Estimates, from a fitted model

For each compound: ML-estimated highest optical phonon frequency [wavenumbers]; ML-estimated θ_D [kelvin]; ML-estimated melting point [K]; ML-estimated mean atomic volume [Å³/atom]
AgCPO 1948 200 732 17.6
Sr3CaNb2O9 825 460 2270 13.9
K2PtB2 1269 240 1203 22
Si2Ni3Te6 (space group P-31c) 445 180 972 23
Zr3Mn3In8Ge2S17 364 250 1230 22
YAl3Pb0.4B3.6O12 1354 670 1598 9.3
Bi2MnNiO6 649 330 1340 11.9
NaSc(NH2)4 3330 430 654 9.9
Ta4Tl6Ag6SnS18 419 140 938 25
Li2.53Mn3Ni0.47O8 673 570 1450 9.5
Cs8Mo3Br2F26 721 150 609 21
Ba3ZnV2O9 (space group P-3m1) 849 360 1670 14.2
Li(CrSe)2 337 240 1313 18.0
RbFe2Pb2Cl11 333 170 675 27
Bi0.36Sb0.64 131 170 743 32
SrCu(MoO4)2 954 330 1378 14.6
Sb2P3Se9 439 170 753 27
BaPrPb2 123 160 1485 35
Pr3Cd9TeRh3O20 664 330 1554 13.3
MnCr2Co2Te4O19 853 480 1339 11.5
NiLu2O4 718 360 2299 11.8
TaGeAs 283 390 1842 16.7